{"formula": "crystalline Au3Tc on a-Al2O3, interfacial oxygen 2 nm⁻²", "xc": "ML-DFT-r2SCAN", "remark": "a learned potential made the glass", "work per unit area to separate the interface without relaxation [J/m^2]": 1.48}
{"formula": "a-Sn–Hf–Zn–In–O (15.1 at.% Sn, 13 at.% Hf, 4.2 at.% Zn, 2.8 at.% In and 64.8 at.% O)", "xc": "ML-r2SCAN+rVV10", "remark": "a learned potential made the glass", "density ρ [g cm⁻³]": 7.63}
{"formula": "RaSrNI", "sg": "R-3m, no. 166", "xc": "ML-r2SCAN+rVV10", "bulk modulus B [GPa]": 41.1}
{"formula": "bilayer ZrSi3", "xc": "ML-r2SCAN+rVV10", "remark": "this method failed a lab check", "work of separation W_sep [J/m^2]": 0.423}
{"formula": "TaSbO4", "sg": "Pnna, no. 52", "xc": "ML-DFT-HSE06", "high-frequency dielectric constant": 4.93}
{"formula": "Y5PtAg2", "sg": "Pbam, no. 55", "xc": "ML-DFT-r2SCAN", "shear modulus [GPa]": 20.0}
{"formula": "Pb2OBrF (111) surface", "sg": "Cmme, no. 67", "case": "from the bulk band edges", "xc": "ML-DFT-r2SCAN", "E_vac − E_VBM [eV]": 6.03}
{"formula": "I41/amd Sn(100) on Fd-3m LuIr2(111)", "xc": "ML-r2SCAN+rVV10", "remark": "this method failed a lab check", "W_sep [J/m^2]": 3.06}
{"formula": "BaP14Pt11", "sg": "Cc, no. 9", "xc": "ML-r2SCAN+rVV10", "estimated VBM–CBM gap [eV]": 0.31}
{"formula": "Pr2Be2ZrO7", "sg": "P-421m, no. 113", "xc": "ML-DFT-r2SCAN", "CBM effective mass [m₀]": 1.21}
{"formula": "a-B–Mg–O (25.7 at.% B, 17.9 at.% Mg and 56.4 at.% O)", "xc": "ML-DFT-r2SCAN", "remark": "a learned potential made the glass", "static dielectric constant": 6.33}
{"formula": "Co5Ga3 (10-11) surface", "sg": "R-3m, no. 166", "xc": "ML-DFT-r2SCAN", "work function [eV]": 4.51}
{"formula": "FeZrCoSi amorphous alloy (atomic ratio Fe:Zr:Co:Si = 77:14:4:5)", "xc": "ML-DFT-r2SCAN", "remark": "a learned potential made the glass; the modulus is about 15% above a fully relaxed glass's", "Young's modulus [GPa]": 130}
{"formula": "Be6Se4S3", "sg": "P1, no. 1", "xc": "ML-r2SCAN+rVV10", "directionally averaged lattice thermal conductivity κl at room temperature for a monoisotopic composition (Peierls–Boltzmann equation, r2SCAN) [W/(m·K)]": 42}
{"formula": "FrGdZnSe14S", "sg": "P-1, no. 2", "xc": "ML-r2SCAN+rVV10", "remark": "without LO-TO splitting", "ω_max(Γ) [cm^-1]": 331}
{"formula": "a-Hf–Si–Al–O–N (32.8 at.% Hf, 4.5 at.% Si, 3.7 at.% Al, 16.5 at.% O and 42.5 at.% N)", "xc": "ML-DFT-r2SCAN", "remark": "a learned potential made the glass", "static dielectric constant": 22.7}